InBAs2 (space group I-42d), As vacancy by ML-HSE (remark: further charges may be stable) → ε(0/+) − E$_{v}$ 0.47 eV
BPS4 (space group I222), Ge on S's site by ML-r2SCAN+rVV10 with HSE06 band edges (remark: further charges may be stable) → ε(0/+) − E$_{v}$ 1.03 eV
monoclinic RbNaAgBi (space group P2$_{1}$/m, #11), Bi$_\text{i}$ center by ML-r2SCAN with HSE06 band edges (remark: further charges may be stable) → ε(0/+) − E$_{v}$ 0.48 eV
cubic Ca$_{3}$GeO (space group Pm$\bar{3}$m, #221), La$_\text{Ca}$ center by ML-HSE (remark: further charges may be stable) → ε(0/+) − E$_{v}$ 0.42 eV
rhombohedral Na$_{3}$NSeO$_{3}$ (space group R3c, #161), C$_\text{O}$ center by ML-HSE (remark: further charges may be stable) → ε(0/+) − E$_{v}$ 2.42 eV
hexagonal KGaAl$_{2}$SnP$_{4}$ (space group P6$_{3}$mc, #186), K$_\text{Al}$ center by ML-DD-RSH-CAM (remark: further charges may be stable) → ε(0/+) − E$_{v}$ 0.16 eV
tetragonal silica (SiO$_{2}$) (space group I$\bar{4}$2d, #122), As$_\text{Si}$ center by ML-HSE (remark: further charges may be stable) → ε(0/+) − E$_{v}$ 4.57 eV
rhombohedral zirconium nitride chloride (ZrNCl) (space group R$\bar{3}$m, #166), O$_\text{Cl}$ center by ML-r2SCAN+rVV10 with HSE06 band edges (remark: further charges may be stable) → ε(0/+) − E$_{v}$ 0.27 eV
tetragonal In$_{2}$AlSb$_{3}$ (space group I$\bar{4}$m2, #119), Si$_\text{Al}$ center by ML-r2SCAN+rVV10 with HSE06 band edges (remark: further charges may be stable) → ε(0/+) − E$_{v}$ 0.94 eV
monoclinic CdSbP (space group C2, #5), Se$_\text{P}$ center by ML-r2SCAN+rVV10 with HSE06 band edges (remark: further charges may be stable) → ε(0/+) − E$_{v}$ 0.69 eV
monoclinic Sb$_{2}$AsS$_{2}$ (space group C2/m, #12), F$_\text{S}$ center by ML-HSE (remark: further charges may be stable) → ε(0/+) − E$_{v}$ 0.64 eV
cubic ordered Hg$_{0.25}$Cd$_{0.75}$Te (space group P$\bar{4}$3m, #215), Th$_\text{Hg}$ center by ML-HSE (remark: further charges may be stable) → ε(0/+) − E$_{v}$ 1.07 eV
cubic lithium selenide (Li$_{2}$Se) (space group Fm$\bar{3}$m, #225), v$_\text{Se}$ center by ML-DD-RSH-CAM (remark: further charges may be stable) → ε(0/+) − E$_{v}$ 3.04 eV
orthorhombic CH$_{10}$AlFN$_{2}$O$_{6}$P$_{2}$ (space group Cmcm, #63), v$_\text{O}$ center by ML-DD-RSH-CAM (remark: further charges may be stable) → ε(0/+) − E$_{v}$ 4.80 eV
orthorhombic ScAsSe (space group Pnma, #62), N$_\text{Se}$ center by ML-HSE (remark: further charges may be stable) → ε(0/+) − E$_{v}$ 0.01 eV
orthorhombic MgScInTe$_{3}$ (space group Cmcm, #63), I$_\text{Te}$ center by ML-HSE (remark: further charges may be stable) → ε(0/+) − E$_{v}$ 1.17 eV